Estimated by a model fitted to DFT

ZrB2(11-20) on top of RbLaS2(10-14) by estimated r2SCAN+rVV10 (remark: this method failed a lab check: work of separation) => work of separation 1.07 J/m²
film of Fe(110) on Ni2B(112) by estimated r2SCAN+rVV10 (remark: this method has passed no lab check, and failed one on pairs that react) => work of separation 4.68 J/m²
InBi(001) on top of Pt2Te3(0001) by estimated r2SCAN+rVV10 => work of separation 0.36 J/m²
HfW2(110) on top of MgTiO3(01-12) by estimated r2SCAN+rVV10 (remark: this method failed a lab check: work of separation) => work of separation 2.33 J/m²
Al(111) on top of Ca3VN3(010) by estimated r2SCAN+rVV10 (remark: this method failed a lab check: work of separation) => work of separation 1.22 J/m²
film of Pt3Sn(111) on VC(001) by estimated r2SCAN+rVV10 (remark: this method has passed no lab check, and failed one on pairs that react) => work of separation 2.11 J/m²
In(110) on top of ScS(100) by estimated r2SCAN+rVV10 => work of separation 0.83 J/m²
film of Ni(111) on SrF2(110) by estimated r2SCAN+rVV10 (remark: this method failed a lab check: a work of adhesion's change between two substrates) => work of separation 0.53 J/m²